Estimates for ideal, clean interfaces

| Crystal | Functional | Remark | Work of separation [J/m²] |
|---|---|---|---|
| Fd3̄m MgIn₂S₄ (100) grown on I4/mmm Sr₄As₂O (001) | surrogate r²SCAN+rVV10 | - | 1.01 |
| F4̄3m CdS (110) grown on Fddd SrN₆ (011) | surrogate r²SCAN+rVV10 | - | 0.55 |
| β-NaFeO2-structured MgSiN₂ (100)–Tl (0001) interface | surrogate r²SCAN+rVV10 | this method failed its lab check | 0.91 |
| Cmcm BaPd(010) on P-3m1 La2O2Se(01-11) | surrogate r²SCAN+rVV10 | this method failed a lab check: work of separation | 0.59 |